Mo3Ba on amorphous Al2O3 | ML-DFT-r2SCAN (remark: a learned potential made the glass; this method failed a lab check) | effective metal work function: 3.3 eV
triclinic magnesium aluminum selenide (MgAl$_2$Se$_4$) (space group #2) | ML-r2SCAN+rVV10 | conduction-band effective mass: 0.3 m_e
monoclinic lutetium gallium oxide (Lu$_4$Ga$_2$O$_9$) (space group #14) | ML-DFT-HSE06 | predicted band gap: 5.0 eV
tetragonal manganese oxide (Mn$_{15}$O$_{16}$) (space group #141) | ML-r2SCAN+U | bulk modulus K: 144 GPa
tetragonal potassium aluminum sulfide (KAlS$_2$) (space group #122), Si-for-Al substitution | ML-DD-RSH-CAM (remark: further charges may be stable) | E(0/+1) - E$_{VBM}$: 4.1 eV
MgMnIn4SiPt3 (space group C222) | ML-DFT-r2SCAN | plasma frequency: 3.8 eV
monoclinic W$_2$AlYCa$_4$O$_{12}$ (space group #12) | ML-r2SCAN+U | effective mass of holes: 6 m_e
tetragonal Si$_2$Pd (space group #136), (210) surface plane | ML-DFT-r2SCAN | WF: 4.7 eV